formula & space group & system & method & remark & result \\
\hline
SrLaMg4Fe2PbO11 & P21 & - & ML-r2SCAN+U & - & shear modulus of elasticity 73 GPa \\
ZrZn$_2$/6H-SiC(000$\bar{1}$) Schottky contact & - & - & ML-r2SCAN with HSE06 band edges & this method failed a lab check & n-type Schottky barrier height 1.4 eV \\
Ca/AlGaN$_2$(10$\bar{1}$0) Schottky contact & - & - & ML-r²SCAN & - & interface energy E$_{int}$ -0.3 J/m2 \\
tetragonal ordered MgIn$_{0.75}$Al$_{0.25}$ & P4/mmm & - & ML-r²SCAN & - & shear modulus of elasticity 21 GPa \\
Mg4PdAu6Ga6 & Im-3m & - & ML-PBEsol & - & formation energy -0.4 eV per atom \\
a-Al$_{20.3}$Si$_{14.7}$Y$_{4.8}$O$_{47}$N$_{13.3}$ & - & - & ML-r²SCAN & a learned potential made the glass & formation energy E$_f$ -2.7 eV per atom \\
orthorhombic LaAsO$_4$ & Cmmm & - & ML-r²SCAN & - & shear modulus of elasticity 71 GPa \\
P-6m2 WN(0001) on Fd-3m MgRh2O4(111) & - & - & ML-r2SCAN+rVV10 & this method failed a lab check & W$_{sep}$ 4.1 J/m2 \\
BaSrO2 & Pnma & Cl on O's site & ML-HSE06 & further charges may be stable & (+/0) level relative to the valence band maximum 4.1 eV \\
ZrO$_2$ with a Ti$_3$V overlayer & - & - & ML-r²SCAN & a learned potential made the glass; this method failed a lab check & effective work function (EWF) 3.8 eV \\
Ag(111)–Ga$_2$O$_3$(11$\bar{2}$0) (corundum structure) interface & - & - & ML-r2SCAN+rVV10 with HSE06 band edges & - & n-type Schottky barrier height 0.6 eV \\
monoclinic La$_2$O$_2$(SO$_4$) & C2/c & fluorine incorporated on the oxygen sublattice (F$_{O}$) & ML-DD-RSH-CAM & further charges may be stable & (+/0) level relative to the valence band maximum 7.2 eV \\
orthorhombic Y$_3$NiSi$_3$ (101) surface & Imm2 & - & ML-r²SCAN & - & γ$_{surf}$ 1.3 J/m2 \\
a-GaS (atomic ratio Ga:S = 57:43) & - & - & ML-r2SCAN+D3 & a learned potential made the glass & estimated band gap E$_g$ excluding band-tail states 2.0 eV \\
Al4CO4 & Cmc21 & - & ML-r²SCAN & - & directionally averaged lattice thermal conductivity κ$_l$ at room temperature for a monoisotopic composition (Peierls–Boltzmann equation, r2SCAN) 48 W/(m·K) \\
monoclinic GdY$_{17}$Ga$_6$O$_{36}$ (010) surface & Cm & from the bulk band edges & ML-HSE06 & - & ionization potential (IP) 5.8 eV \\
Pt$_3$Si/AlGaAs$_2$(110) Schottky contact & - & - & ML-r²SCAN & - & interface energy E$_{int}$ 0.2 J/m2 \\
monoclinic SnPH$_{17}$C$_{21}$O$_6$ & P2$_1$/c & - & ML-HSE06 & - & estimated electronic band gap 3.7 eV \\
VCrCuMoAs2O10 & P21/c & - & ML-r²SCAN & - & static ε$_r$ 11 \\
amorphous Si45C18N37 at 2.489 g/cm³ & - & - & ML-r2SCAN+rVV10 & a learned potential made the glass & ΔE$_f$ -0.5 eV per atom \\
amorphous MgCuO2 on 4H-SiC & - & - & ML-r2SCAN with hybrid band edges & a learned potential made the glass; this method failed a lab check & conduction band offset (insulator relative to the semiconductor) -0.6 eV \\
C10H10ClNS3 & P-1 & - & ML-r2SCAN+rVV10 & - & hole effective mass m$_p$* 7 m_0 \\
trigonal CaHfO (10$\bar{1}$0) surface & P$\bar{3}$m1 & - & ML-RPBE & - & DFT-RPBE adsorption energy E$_{ads}$ of H -0.9 eV \\
tetragonal K$_2$ScInSe$_4$ & I$\bar{4}$ & - & ML-r2SCAN+rVV10 & - & hole effective mass m$_p$* 1.4 m_0 \\